Neural-network predictions for materials that may not exist (not calculations):

[ML-r²SCAN+rVV10] BaHf2O2N4·3H2O (space group Pnma), (101) surface: ionization potential = 5.07 eV